# Surrogate-model predictions for materials that may not exist

Calculations on orthorhombic FeSeO3 in P2_12_12 with ML-r2SCAN shifted to the HSE06 gap yield a refractive index at 589 nm for light polarized along c of 1.97.
With ML-r2SCAN+rVV10 shifted to the HSE06 gap, we obtain for rhombohedral NiPSe3 in R-3 a refractive index at 589 nm for light polarized along c of 2.71.
Calculations on YLu3C3 in P63/mmc with ML-r2SCAN shifted to the HSE06 gap yield a refractive index at 589 nm for light polarized along c of 3.87.
With ML-r2SCAN shifted to the HSE06 gap, we obtain for orthorhombic CaCoO2 in Cmcm a refractive index at 589 nm for light polarized along c of 2.03.
With ML-r2SCAN shifted to the HSE06 gap, we obtain for Ag2SiSeO2 in Cmc21 a refractive index at 589 nm for light polarized along c of 2.35.
Calculations on trigonal AcMg2MnH8 in P-3m1 with ML-r2SCAN shifted to the HSE06 gap yield a refractive index at 589 nm for light polarized along c of 2.38.
With ML-r2SCAN shifted to the HSE06 gap, we obtain for tetragonal Cs3Rb5Mg3F14 in I4mm a refractive index at 589 nm for light polarized along c of 1.46.
Calculations on Ga7Te10 in R32 with ML-r2SCAN+rVV10 shifted to the HSE06 gap yield a refractive index at 589 nm for light polarized along c of 3.57.
Calculations on orthorhombic Zn2In2NbN5 in Pna2_1 with ML-r2SCAN shifted to the HSE06 gap yield a refractive index at 589 nm for light polarized along c of 2.66.
With ML-r2SCAN shifted to the HSE06 gap, we obtain for orthorhombic CaEuHf2O6 in Cmmm a refractive index at 589 nm for light polarized along c of 2.09.
With ML-r2SCAN shifted to the HSE06 gap, we obtain for orthorhombic YAl7Sn2O14 in Pmn2_1 a refractive index at 589 nm for light polarized along c of 1.81.
With ML-r2SCAN+rVV10 shifted to the HSE06 gap, we obtain for orthorhombic SrIn2Se2S2 in Cccm a refractive index at 589 nm for light polarized along c of 2.56.
With ML-r2SCAN shifted to the HSE06 gap, we obtain for tetragonal FeCdGe2P4 in I-4 a refractive index at 589 nm for light polarized along c of 4.19.
With ML-r2SCAN+rVV10 shifted to the HSE06 gap, we obtain for monoclinic Ba2In7CuBi2Se16 in Cm a refractive index at 589 nm for light polarized along c of 3.19.
Calculations on tetragonal CaCu2GeO4 in I-42m with ML-r2SCAN shifted to the HSE06 gap yield a refractive index at 589 nm for light polarized along c of 2.07.
Calculations on orthorhombic Rb3Y(CO3)3 in Ama2 with ML-r2SCAN shifted to the HSE06 gap yield a refractive index at 589 nm for light polarized along c of 1.58.
Calculations on orthorhombic HgTiLaS4 in Imma with ML-r2SCAN shifted to the HSE06 gap yield a refractive index at 589 nm for light polarized along c of 3.02.
With ML-r2SCAN+rVV10 shifted to the HSE06 gap, we obtain for tetragonal Fr2Rb4Ca3Br8Cl4 in I4/mmm a refractive index at 589 nm for light polarized along c of 1.69.
With ML-r2SCAN shifted to the HSE06 gap, we obtain for orthorhombic Er3SiO4(SO3)2F in Pnna a refractive index at 589 nm for light polarized along c of 1.80.
With ML-r2SCAN shifted to the HSE06 gap, we obtain for rhombohedral SrSbO3 in R3 a refractive index at 589 nm for light polarized along c of 2.07.
With ML-r2SCAN shifted to the HSE06 gap, we obtain for tetragonal Sc2PoO2 in I4/mmm a refractive index at 589 nm for light polarized along c of 3.20.
Calculations on monoclinic Ba4Ga2Te2Se5 in Cm with ML-r2SCAN+rVV10 shifted to the HSE06 gap yield a refractive index at 589 nm for light polarized along c of 2.64.
With ML-r2SCAN+rVV10 shifted to the HSE06 gap, we obtain for orthorhombic Sr6WO6(BO3)2 in Cmcm a refractive index at 589 nm for light polarized along c of 1.87.
With ML-r2SCAN shifted to the HSE06 gap with spin–orbit coupling, we obtain for trigonal RbLiSeCl6 in P312 a refractive index at 589 nm for light polarized along c of 2.09.